Surrogate-model predictions

{"formula": "β-Si3N4", "sg": "P63/m", "case": "Ge on Si's site next to Sc on Si's site", "xc": "ML-estimated HSE06", "remark": "shallow levels aren't counted", "transition level below conduction band (0/-1) [eV]": 5.2}
{"formula": "gallium(III) arsenide", "case": "Sn-for-Ga substitution next to a Cl-for-As substitution (Sn_Ga–Cl_As)", "xc": "surrogate HSE06", "remark": "shallow levels aren't counted", "transition level below conduction band (+3/+2) [eV]": 1.04}
{"formula": "rutile TiO2", "sg": "P42/mnm", "case": "C on O's site next to Mg on Ti's site", "xc": "surrogate HSE06", "remark": "shallow levels aren't counted", "transition level below conduction band (+2/-3) [eV]": 0.57}
{"formula": "argutite (germanium oxide)", "case": "C-for-Ge substitution next to an Al-for-Ge substitution (C_Ge–Al_Ge)", "xc": "estimated HSE06", "remark": "shallow levels aren't counted", "transition level below conduction band (0/-1) [eV]": 2.91}
{"formula": "monoclinic gallia", "case": "Co at an interstitial site next to a Zn-for-Ga substitution (Co_i–Zn_Ga)", "xc": "ML-predicted HSE06", "remark": "shallow levels aren't counted", "transition level below conduction band (+1/0) [eV]": 1.13}
{"formula": "monoclinic hafnium dioxide", "case": "Fe at an interstitial site next to an In-for-Hf substitution (Fe_i–In_Hf)", "xc": "ML-estimated HSE06", "remark": "shallow levels aren't counted", "transition level below conduction band (+3/+2) [eV]": 4.64}
{"formula": "hafnium zirconate", "sg": "Pc, #7", "case": "Si-for-Zr substitution next to a Re-for-Zr substitution (Si_Zr–Re_Zr), ordered alloy", "xc": "surrogate HSE06", "remark": "shallow levels aren't counted", "transition level below conduction band (-4/-5) [eV]": 0.07}
{"formula": "elemental silicon", "case": "substitutional P next to substitutional C (P_Si–C_Si)", "xc": "surrogate HSE06", "remark": "shallow levels aren't counted", "transition level below conduction band (0/-1) [eV]": 0.25}
{"formula": "low quartz (silicon dioxide)", "case": "Zr-for-Si substitution next to a Zn-for-Si substitution (Zr_Si–Zn_Si)", "xc": "ML-HSE06", "remark": "shallow levels aren't counted", "transition level below conduction band (-1/-2) [eV]": 4.68}
{"formula": "zinc telluride", "case": "Sb-for-Zn substitution next to a Nb-for-Zn substitution (Sb_Zn–Nb_Zn)", "xc": "estimated HSE06", "remark": "shallow levels aren't counted", "transition level below conduction band (+1/0) [eV]": 1.21}
{"formula": "monoclinic zirconium oxide", "sg": "P2_1/c, #14", "case": "Fe at an interstitial site next to a Si-for-Zr substitution (Fe_i–Si_Zr)", "xc": "estimated HSE06", "remark": "shallow levels aren't counted", "transition level below conduction band (0/-1) [eV]": 0.52}
{"formula": "2H-molybdenum(IV) sulfide", "case": "La-for-Mo substitution next to a Cl-for-S substitution (La_Mo–Cl_S)", "xc": "ML-predicted HSE06", "remark": "shallow levels aren't counted", "transition level below conduction band (0/-1) [eV]": 0.07}
{"formula": "zinc(II) oxide", "case": "N at an interstitial site next to a Li-for-Zn substitution (N_i–Li_Zn)", "xc": "surrogate HSE06", "remark": "shallow levels aren't counted", "transition level below conduction band (0/-1) [eV]": 0.65}
{"formula": "α-Al2O3", "sg": "R-3c", "case": "Si on O's site next to Sn on Al's site", "xc": "estimated HSE06", "remark": "shallow levels aren't counted", "transition level below conduction band (+1/0) [eV]": 4.62}
{"formula": "gallium(III) phosphide", "case": "K at an interstitial site next to a Ga-on-P antisite defect (K_i–Ga_P)", "xc": "ML-predicted HSE06", "remark": "shallow levels aren't counted", "transition level below conduction band (+1/0) [eV]": 1.68}
{"formula": "magnesia", "case": "N-for-O substitution next to a Li-for-Mg substitution (N_O–Li_Mg)", "xc": "surrogate HSE06", "remark": "shallow levels aren't counted", "transition level below conduction band (+3/+2) [eV]": 5.99}
{"formula": "cuprite dicopper oxide", "case": "Mn at an interstitial site next to a Ga-for-O substitution (Mn_i–Ga_O)", "xc": "ML-HSE06", "remark": "shallow levels aren't counted", "transition level below conduction band (+3/+1) [eV]": 1.99}
{"formula": "cubic indium sesquioxide", "case": "Co at an interstitial site next to a Sn-for-In substitution (Co_i–Sn_In)", "xc": "surrogate HSE06", "remark": "shallow levels aren't counted", "transition level below conduction band (+3/+2) [eV]": 1.06}
{"formula": "disilicon dinitride oxide", "sg": "Cmc2_1, #36", "case": "missing N atom next to a Cl-for-N substitution (V_N–Cl_N)", "xc": "ML-predicted HSE06", "remark": "shallow levels aren't counted", "transition level below conduction band (+1/-1) [eV]": 2.22}
{"formula": "gallium(III) nitride", "case": "Zr-for-Ga substitution next to a F-for-N substitution (Zr_Ga–F_N)", "xc": "ML-estimated HSE06", "remark": "shallow levels aren't counted", "transition level below conduction band (+3/+1) [eV]": 1.31}
{"formula": "zinc(II) selenide", "case": "In-for-Zn substitution next to an As-for-Se substitution (In_Zn–As_Se)", "xc": "ML-predicted HSE06", "remark": "shallow levels aren't counted", "transition level below conduction band (+1/0) [eV]": 2.37}
{"formula": "h-boron nitride", "sg": "P6_3/mmc, #194", "case": "Be at an interstitial site next to a Ta-for-B substitution (Be_i–Ta_B)", "xc": "ML-estimated HSE06", "remark": "shallow levels aren't counted", "transition level below conduction band (+3/+2) [eV]": 4.49}
{"formula": "2H-tungsten(IV) selenide", "case": "Hf-for-W substitution next to a Be-for-W substitution (Hf_W–Be_W)", "xc": "ML-HSE06", "remark": "shallow levels aren't counted", "transition level below conduction band (-1/-2) [eV]": 0.74}
{"formula": "wurtzite AlN", "sg": "P63mc", "case": "Sc on Al's site next to interstitial Na", "xc": "ML-estimated HSE06", "remark": "shallow levels aren't counted", "transition level below conduction band (+1/-1) [eV]": 0.39}
{"formula": "cubic Sc2O3", "sg": "Ia-3", "case": "C on O's site next to interstitial Na", "xc": "estimated HSE06", "remark": "shallow levels aren't counted", "transition level below conduction band (+7/+5) [eV]": 3.74}
{"formula": "beta-carborundum", "case": "Cl-for-C substitution next to a Cl-for-C substitution (Cl_C–Cl_C)", "xc": "ML-predicted HSE06", "remark": "shallow levels aren't counted", "transition level below conduction band (+6/+4) [eV]": 1.97}
{"formula": "cubic yttrium(III) oxide", "sg": "Ia-3, #206", "case": "Zr-for-Y substitution next to a P-for-Y substitution (Zr_Y–P_Y)", "xc": "surrogate HSE06", "remark": "shallow levels aren't counted", "transition level below conduction band (+3/+1) [eV]": 2.1}